ML-r2SCAN+rVV10 predicts that Ho3O4Cl(150) surface (space group Cmcm, No. 63) has a surface energy of 1.16 J/m2.

ML-r2SCAN meta-GGA gives Ba16Cu15InO24(010) surface (space group Cm, No. 8) a surface energy of 0.61 J/m2.

ML-r2SCAN+rVV10 predicts that RbAg2BO3(001) surface (space group Pnma, No. 62) has a surface energy of 0.45 J/m2.

ML-r2SCAN meta-GGA predicts that ordered MnAl1.5Ga1.5(100) surface (space group P4/mmm, No. 123) has a surface energy of 1.12 J/m2.

ML-r2SCAN meta-GGA gives ordered Zn0.4Hg0.6Pd2Se(111) surface (space group P4/mmm, No. 123) a surface energy of 0.70 J/m2.

ML-DFT (PBEsol) predicts that Mg3PdSn(100) surface (space group Cmcm, No. 63) has a surface energy of 0.87 J/m2.

ML-r2SCAN meta-GGA predicts that Y4In16Pt5Rh(110) surface (space group P-43m, No. 215) has a surface energy of 1.06 J/m2.

ML-r2SCAN meta-GGA gives Re2B2C(10-13) surface (space group P63/mmc, No. 194) a surface energy of 3.71 J/m2.

ML-r2SCAN meta-GGA predicts that Mn2GaSi(112) surface (space group P4/mmm, No. 123) has a surface energy of 1.31 J/m2.

ML-r2SCAN meta-GGA gives Tm3AlO6(10-11) surface (space group R-3, No. 148) a surface energy of 1.61 J/m2.

ML-r2SCAN meta-GGA gives Bi4O9(100) surface (space group C2/c, No. 15) a surface energy of 0.54 J/m2.

ML-r2SCAN meta-GGA gives the (010) surface of In2TeSe2 (space group Pccm) a surface energy of 0.29 J/m2.